Estimates for ideal, clean interfaces

Within estimated r2SCAN+rVV10, Cmcm TiSi2(010) on P6422 TaSi2(10-11) is found to have a work of separation W_sep of 3.56 J/m2.